crystal & theory & remark & result \\
\hline
Cu(001) on HfGeO4(112) (scheelite structure) & ML-r²SCAN+rVV10 & this method failed a lab check & contact angle 99 degrees \\
melt-quenched amorphous Si-In-O (cation ratio Si:In = 89:11) & ML-r²SCAN with HSE06's shift & a learned potential made the glass; this method failed a lab check & refractive index n at λ = 633 nm 1.52 \\